Estimated by a model fitted to DFT

ML-predicted r2SCAN+rVV10 run on Ni(111) on a B-terminated MgB2(0001) substrate (remark: this method has passed no lab check, and failed one on pairs that react) finished: work of separation = 5.1 J/m²
ML-predicted r2SCAN+rVV10 run on P4/mmm CoPt(101)/Fm-3m Na2S(111) stack (remark: this method failed a lab check: work of separation) finished: work of separation = 0.6 J/m²
ML-predicted r2SCAN+rVV10 run on CuPd(110) on a Ti2N(111) substrate (remark: this method has passed no lab check, and failed one on pairs that react) finished: work of separation = 3.3 J/m²
ML-predicted r2SCAN+rVV10 run on Fm-3m Ag(110) on Pm-3n Nb3Au(100) finished: work of separation = 2.9 J/m²
ML-predicted r2SCAN+rVV10 run on P4/mmm TiAl(101)/Pm-3n W(100) stack finished: work of separation = 4.8 J/m²
ML-predicted r2SCAN+rVV10 run on P42/mnm RuO2(100)/R-3m RbHoSe2(10-14) stack (remark: this method failed a lab check: work of separation) finished: work of separation = 1 J/m²
ML-predicted r2SCAN+rVV10 run on P6/mmm TiB2(10-11)/Pm-3m BaSnO3(110) stack (remark: this method failed a lab check: work of separation) finished: work of separation = 2.9 J/m²
ML-predicted r2SCAN+rVV10 run on P63/mmc Zr(10-11)/C2/m SrBi2O4(100) stack (remark: this method failed a lab check: work of separation) finished: work of separation = 2.5 J/m²